Estimates, from a fitted model

# ML-estimated fundamental gap [eV]; ML-estimated total thermal conductivity [W m⁻¹ K⁻¹]; ML-estimated Young's modulus E [GPa]
Ga3Rb3Ge7S20 | 3.2 1.0 39.9
Ba3Tm1.5Sb0.5S6 | 2.5 0.78 68
RbSiSe6 | 2.2 0.63 23.0
AlVS0.15O3.85 | 2.7 3.6 127
AgSbSeS | 1.4 0.36 34.2
FeSrBO4 | 2.3 4.6 108
NaLaFe2O5 | 2.1 4.3 163
Pb0.94Ag0.06Se | 0.30 1.1 62
Rb2SeI6 | 1.3 0.46 15.0
Cs2TiBr1.5I4.5 | 1.1 0.40 15.6
Zn3Rb2S4 [P2/c, monoclinic] | 3.8 1.4 47.7
CsBr3 | 2.5 0.39 9.7
AgAlHg2Se4 | 1.0 0.50 43.9
V0.2Cd1.8NF | 2.2 2.7 100
In2GePbSe6 | 1.6 0.55 39.8
HBrO3 [P21/m] | 5.3 1.5 28.4
GeSbTe3 | 0.43 0.69 39.0
BiSe0.02S0.98Br | 1.9 0.79 32.7
Tm3B4.95Bi0.05O12 | 5.8 5.8 239
BBa3N3 | 1.7 1.7 46.9
LuRhGeO5 | 2.4 3.4 179
Cs0.9Rb0.1Cl [Pm-3m, cubic] | 8.0 0.70 23.5
HfS0.6Te1.4 | 0.50 2.4 53
Bi2MgSe2O2 [R-3m, rhombohedral] | 1.0 1.2 68
CuNbNO2 | 1.6 3.2 146
Cd0.85Be0.15GeAs2 | 0.8 3.6 80
Ag0.05Au0.95Se | 0.72 1.3 34.7
Lu0.49Tb0.51VO4 | 3.6 6.6 140
GaAlGd4S9 [Aea2, orthorhombic] | 2.9 1.2 81
Ag5C6Se6 | 2.1 1.1 33.1
RbNa8B21O36 | 4.8 2.9 63
Cu1.8Ni0.2O | 2.4 3.7 33.3